Surrogate-model predictions

formula  space group  case  method  result
α-Al2O3  R-3c  Co_{i}–Nb_{Al} pair  ML-estimated HSE06  binding energy (positive if they attract) (Nb_Al(+2) + Co_i(+1) → Nb_Al–Co_i(+3)) -0.6 eV
quartz-type GeO2  -  Cu_{i}–C_{O} pair  surrogate HSE06  binding energy (positive if they attract) (C_O(0) + Cu_i(+1) → C_O–Cu_i(+1)) 0.72 eV
monoclinic ZrO2  P21/c  P_{Zr}–Ca_{Zr} pair  ML-HSE06  binding energy (positive if they attract) (Ca_Zr(-2) + P_Zr(-1) → Ca_Zr–P_Zr(-3)) 0.11 eV
InGaZnO4  P2/m  Li_{Zn}–As_{Zn} pair, ordered alloy structure  ML-estimated HSE06  binding energy (positive if they attract) (As_Zn(+3) + Li_Zn(-1) → As_Zn–Li_Zn(+2)) 1.26 eV
Ge  -  In_{Ge}–Al_{Ge} pair  ML-estimated HSE06  binding energy (positive if they attract) (between neutral defects) -0.12 eV
CuAu-I ordered In0.5Ga0.5As  P-4m2  Fe_{In}–Be_{In} pair, ordered alloy structure  surrogate HSE06  binding energy (positive if they attract) (Fermi level at the valence band's top) 0.09 eV
GaAs  -  Na_{Ga}–K_{Ga} pair  surrogate HSE06  binding energy (positive if they attract) (between neutral defects) 0.94 eV
zircon-type ZrSiO4  -  Cu_{i}–C_{Zr} pair  ML-predicted HSE06  binding energy (positive if they attract) (C_Zr(-2) + Cu_i(-1) → C_Zr–Cu_i(-3)) 3.74 eV
alpha-SnO  P4/nmm  Ga_{O}–Be_{Sn} pair  estimated HSE06  binding energy (positive if they attract) (Be_Sn(-1) + Ga_O(+3) → Be_Sn–Ga_O(+2)) 2.48 eV
monoclinic HfO2  -  Si_{Hf}–B_{Hf} pair  ML-estimated HSE06  binding energy (positive if they attract) (B_Hf(-1) + Si_Hf(0) → B_Hf–Si_Hf(-1)) 0.91 eV
zinc-blende Si0.5Ge0.5  -  N_{Ge}–Fe_{Si} pair, ordered alloy structure  surrogate HSE06  binding energy (positive if they attract) (Fe_Si(0) + N_Ge(0) → Fe_Si–N_Ge(0)) 0.87 eV
GaN  -  Mn_{i}–Se_{N} pair  ML-HSE06  binding energy (positive if they attract) (Se_N(+1) + Mn_i(+2) → Se_N–Mn_i(+3)) -1.21 eV
GaP  -  O_{P}–Mg_{Ga} pair  estimated HSE06  binding energy (positive if they attract) (between neutral defects) 2.76 eV
ZnO  -  Li_{i}–Si_{Zn} pair  ML-HSE06  binding energy (positive if they attract) (Si_Zn(+2) + Li_i(+1) → Si_Zn–Li_i(+3)) -1.03 eV
rutile SnO2  -  N_{i}–Mg_{Sn} pair  ML-predicted HSE06  binding energy (positive if they attract) (Fermi level at the conduction band's bottom) 0.56 eV
ZnTe  -  H interstitial complexed with B at the Zn position  ML-estimated HSE06  binding energy (positive if they attract) (between neutral defects) 3.43 eV
ZnSe  -  Lu_{Zn}–Be_{Zn} pair  ML-estimated HSE06  binding energy (positive if they attract) (Fermi level at the valence band's top) 0.14 eV
diamond (C)  -  C_{i}–O_{C} pair  ML-estimated HSE06  binding energy (positive if they attract) (Fermi level at mid-gap) 5.34 eV
ordered Hf0.5Zr0.5O2  Pc  Si_{O}–F_{O} pair, ordered alloy structure  estimated HSE06  binding energy (positive if they attract) (F_O(+1) + Si_O(+2) → F_O–Si_O(+3)) 0.01 eV
CaF2  Fm-3m  Sn on Ca's site next to interstitial H  surrogate HSE06  binding energy (positive if they attract) (Sn_Ca(0) + H_i(-1) → Sn_Ca–H_i(-1)) 0.95 eV
cubic BN  -  Mn_{B}–Ge_{B} pair  surrogate HSE06  binding energy (positive if they attract) (Fermi level at the valence band's top) -1.29 eV
4H-SiC  P63mc  Sn_{Si}–N_{C} pair  ML-predicted HSE06  binding energy (positive if they attract) (N_C(+1) + Sn_Si(0) → N_C–Sn_Si(+1)) 0.15 eV
bixbyite In2O3  Ia-3  Li_{i}–N_{O} pair  ML-HSE06  binding energy (positive if they attract) (Fermi level at the conduction band's bottom) 0.51 eV
alpha-quartz SiO2  P3221  vanadium in an interstitial position neighboring Cu in an interstitial position  ML-predicted HSE06  binding energy (positive if they attract) (Cu_i(-1) + vanadium_i(0) → Cu_i–vanadium_i(-1)) 1.1 eV
β-Si3N4  P63/m  C_{i}–Ca_{Si} pair  ML-estimated HSE06  binding energy (positive if they attract) (Fermi level at mid-gap) 1.49 eV
zinc-blende ZnS  F-43m  Ni_{i}–Ge_{Zn} pair  ML-HSE06  binding energy (positive if they attract) (Ge_Zn(0) + Ni_i(0) → Ge_Zn–Ni_i(0)) 0.44 eV
Si  -  F_{i}–Cu_{i} pair  surrogate HSE06  binding energy (positive if they attract) (Cu_i(+1) + F_i(-1) → Cu_i–F_i(0)) 0.86 eV
β-Ga2O3  -  Ga_{i}–As_{O} pair  ML-HSE06  binding energy (positive if they attract) (As_O(+3) + Ga_i(+3) → As_O–Ga_i(+6)) -1.71 eV
rhombohedral perovskite LaAlO3  -  Fe_{i}–Y_{La} pair  estimated HSE06  binding energy (positive if they attract) (Y_La(0) + Fe_i(+4) → Y_La–Fe_i(+4)) 0.36 eV
CdTe  -  O_{i}–V_{Te} pair  ML-predicted HSE06  binding energy (positive if they attract) (v_Te(0) + O_i(0) → v_Te–O_i(0)) 0.96 eV
2H-WS2  P63/mmc  In on W's site next to Nb on W's site  ML-HSE06  binding energy (positive if they attract) (Fermi level at the valence band's top) -0.23 eV
hexagonal La2O3  -  O_{i}–Te_{O} pair  estimated HSE06  binding energy (positive if they attract) (Te_O(+2) + O_i(0) → Te_O–O_i(+2)) 1.7 eV